## TaB/β-Ga2O3(100)
ML-r²SCAN results
γ_int: 1.25 J/m^2

## Nb3In on ZnS(110)
ML-r²SCAN results
γ_int: 0.48 J/m^2